Estimated by a model fitted to DFT

formula; method; W_sep [J/m2]
cubic CdSe(100) grown on h-YInO3(10-10); ML-r2SCAN+rVV10; 1.1
cubic PrB6(111) grown on antiperovskite Ti3InN(111); ML-r2SCAN+rVV10; 3.5
P6/mmm ZrB2(10-11) on P63/mmc Pr(0001); ML-r2SCAN+rVV10; 2.8
P-3m1 SrMg2As2(10-11) on I-42m Cu2CdSiTe4(001); ML-r2SCAN+rVV10; 0.7